Machine-learning estimates, not calculations

Formula  Theory  Remark  Work of separation W_sep [J/m²]
rhombohedral magnesium cyanamide (011̄2)/tetragonal germanium dioxide (110) interface  ML-estimated r2SCAN+rVV10  -  0.73
I4/mmm Pt2Si(112) on P4/mmm FePt(001)  ML-estimated r2SCAN+rVV10  -  4
hexagonal aluminum diboride (0001)/orthorhombic Ru₅Si₃(010) interface  ML-estimated r2SCAN+rVV10  -  4.26
film of titanium aluminide (101) on silicon carbide (101̄0) (4H structure)  ML-estimated r2SCAN+rVV10  this method failed its lab check  3.25
monoclinic praseodymium niobate (221̄)/cubic calcium fluoride (111) interface  ML-estimated r2SCAN+rVV10  -  1.32
Ce(001) on B-ended ScB2(0001) (aluminium diboride structure)  ML-estimated r2SCAN+rVV10  this method has passed no lab check, and failed one on pairs that react  5.12
film of sodium(110) on N-terminated ditantalum nitride (1̄21̄1) (ε-Fe2N structure)  ML-estimated r2SCAN+rVV10  this method has passed no lab check, and failed one on pairs that react  1.09
tetragonal indium(101)/tetragonal TaRu(111) interface  ML-estimated r2SCAN+rVV10  -  3.14
triclinic Bi₄O₇(010)/orthorhombic potassium triselenide (110) interface  ML-estimated r2SCAN+rVV10  -  0.75
cubic iridium(111)/trigonal platinum diselenide (0001) interface  ML-estimated r2SCAN+rVV10  -  1.64
cubic holmium arsenide (100)/rhombohedral B₁₃C₂(0001) interface  ML-estimated r2SCAN+rVV10  -  2.23
cubic TmIn₃(100)/cubic Li₂AgSb(110) interface  ML-estimated r2SCAN+rVV10  this method failed a lab check: work of separation  1.24
tetragonal VNi₃(101)/tetragonal Ti₃Ge(110) interface  ML-estimated r2SCAN+rVV10  -  4.42
rhombohedral LiPb(101̄1)/orthorhombic magnesium dititanate (110) interface  ML-estimated r2SCAN+rVV10  this method failed a lab check: work of separation  1.13
Pm-3m ScPd3(100) on P21/m Y2S3(10-1)  ML-estimated r2SCAN+rVV10  this method failed a lab check: work of separation  1.23
tetragonal SrGa₄(112)/cubic YbIn(110) interface  ML-estimated r2SCAN+rVV10  -  1.57
cubic potassium telluride (110)/rhombohedral KErS₂(101̄4) interface  ML-estimated r2SCAN+rVV10  -  0.37
orthorhombic dicobalt silicide (100)/cubic calcium(100) interface  ML-estimated r2SCAN+rVV10  -  2.66
P63/mmc NiSb(10-10) on P212121 GeF2(100)  ML-estimated r2SCAN+rVV10  this method failed a lab check: work of separation  0.51
cubic niobium iron antimonide (100)/cubic barium stannate (100) interface  ML-estimated r2SCAN+rVV10  -  2.25
Fd-3m Fe3O4(100) on Fm-3m Au(100)  ML-estimated r2SCAN+rVV10  -  1.63
film of zinc(0001) on strontium oxide (110) (rock salt structure)  ML-estimated r2SCAN+rVV10  this method failed a lab check: a work of adhesion's change between two substrates  1.23
P6/mmm TiB2(10-11) on P42/mnm Ti2N(210)  ML-estimated r2SCAN+rVV10  -  4.1
cubic palladium(100)/tetragonal ruthenium dioxide (101) interface  ML-estimated r2SCAN+rVV10  -  2.31